Surrogate-model predictions

3C-SiC [F-43m], Al on Si's site next to Ti on C's site by ML-estimated DFT-HSE06 -> pair binding energy (neutral pair from neutral constituents, positive = bound) 1.48 eV